Task: estimate the ML-DFT (r2SCAN) result for La2B3C2 (P2/m).
Answer: resistivity ρ at 300 K 35 μΩ·cm

Task: estimate the ML-DFT (r2SCAN) result for one silver and one manganese atom with their lattice sites swapped in AgMnF6 (P-1) (charge: 0).
Answer: antisite pair formation energy (nearby sites) 2.2 eV

Task: estimate the ML-DFT (r2SCAN) result for a neutral O vacancy in MgHfSnO5 (C2/c) (O-rich).
Answer: ΔE_f 4.2 eV

Q: What does ML-r2SCAN+rVV10 give for AgGaP2S6(001) (P21)?
A: The surface energy per unit area is 0.2 J/m^2.

Task: estimate the ML-r2SCAN+rVV10 result for C18H10O4 (P-1).
Answer: predicted energy band gap 2.1 eV

Task: estimate the ML-r2SCAN+rVV10 with HSE06 band edges result for the 1L-InSe/Ta2Se interface (remark: this method failed a lab check).
Answer: n-type Schottky barrier 0.1 eV

Q: What does ML-DFT (r2SCAN) give for a film of OsRh on a-Al2O3 (remark: a learned potential made the glass; this method failed a lab check)?
A: The metal gate effective work function is 4.7 eV.

Q: What does ML-r2SCAN+rVV10 with HSE06 band edges give for Ag vacancy in Ag2Ga2SSe3 (C2) (remark: further charges may be stable)?
A: The transition level ε(0/-) measured from the VBM is 0.0 eV.

Q: What does ML-r2SCAN+rVV10 with HSE06 band edges give for I4/m Nb4N5(100) on Pm-3m CsCl(110) (remark: this method failed a lab check)?
A: The n-type Schottky barrier is 1.8 eV.

Q: What does ML-r2SCAN+rVV10 give for 2L-InSnTe3 (remark: this method failed a lab check)?
A: The work of adhesion (W_ad) is 0.30 J/m^2.

Q: What does ML-DFT (r2SCAN) give for NaNbOCl4 (C2)?
A: The G-modulus is 9 GPa.

Q: What does ML-DFT (r2SCAN) give for Mn4Be8Si2AsGe (P4/mmm)?
A: The predicted energy band gap is 0.0 eV.

Q: What does ML-r2SCAN+rVV10 give for Hg2SnS4(102) (I-42m)?
A: The IP is 6.2 eV.

Q: What does ML-DFT (r2SCAN) give for Hf0.72B0.22W0.06 glass (remark: a learned potential made the glass; the modulus is about 15% above a fully relaxed glass's)?
A: The elastic modulus (E) is 122 GPa.

Q: What does ML-HSE06+SOC give for AlAs/Al0.9375Ga0.0625As0.375P0.625 on GaAs(001) (remark: this method failed a lab check)?
A: The valence-band edge of AlAs above that of Al0.9375Ga0.0625As0.375P0.625 is 0.2 eV.

Q: What does ML-r2SCAN with HSE06's shift give for B0.77Ti0.23Ox glass (remark: a learned potential made the glass; this method failed a lab check)?
A: The predicted E_Tauc is 4.7 eV.